# Estimates from a network trained on simulations for possibly hypothetical materials (not calculations)

Compound & Symmetry & System & Functional & Remark & Result \\
\hline
Ba$_{4}$At$_{2}$BrClF$_{4}$ & P4mm, tetragonal & - & ML-r2SCAN+rVV10 shifted to the HSE06 gap & - & birefringence value (Δn) at λ = 589 nm 0.03 \\
lanthanum copper oxysulfide (001) on top of tantalum(V) nitride (110) & - & - & ML-r2SCAN+rVV10 & - & interface dipole -0.2 eV \\
iridium oxide (100) on top of bismuth selenide (0001) & - & - & ML-r2SCAN+rVV10 & - & interface dipole 0.8 eV \\
Zn$_{0.0625}$Cd$_{0.75}$Mg$_{0.1875}$S/Al$_{x}$Ga$_{1-x}$As (x = 0.1875) heterojunction, coherently strained to (001)-oriented InP & - & - & ML-HSE06+SOC & - & estimated energy gap of Al$_{0.1875}$Ga$_{0.8125}$As 1.0 eV \\
Cs$_{2}$O (dicesium oxide) & Pnma, orthorhombic & - & ML-r2SCAN+rVV10 & - & frequency of the highest longitudinal optical (LO) mode at the Γ point 330 cm-1 \\
Ca5Ni2 & C2/c & - & ML-r2SCAN meta-GGA & - & light transmittance τ$_{v}$ of a 10 nm layer 39 % \\
CaO (burnt lime) & Fm$\bar{3}$m, cubic & (1 0 0) surface & ML-r2SCAN meta-GGA & - & azimuthally averaged tensile surface stress 2.0 N/m \\
PtCaSr$_{7}$N$_{4}$ & R$\bar{3}$m, rhombohedral & - & ML-r2SCAN+rVV10 & - & small-sphere absorption in water over the 400–700 nm range 15 μm²/μm³ \\
MoNb$_{2}$O$_{6}$ & P6$_{3}$/mcm, hexagonal & - & ML-r2SCAN meta-GGA & - & spin polarisation of the current -31 % \\
Zn$_{2}$Ti$_{2}$Ca & Cmcm, orthorhombic & - & ML-r2SCAN meta-GGA & - & Im ε$_{inter}$ at ħω = 5 eV 5.2 \\
a-C$_{36}$P$_{35}$N$_{16}$H$_{13}$ (2.388 g/cm3) & - & - & ML-r2SCAN with HSE06's shift & a learned potential made the glass; this method failed a lab check & n at 633 nm 2.47 \\
TiRuRhGa & R3 & - & ML-r2SCAN meta-GGA & - & F$_{vib}$(50 K) 36 meV atom⁻¹ \\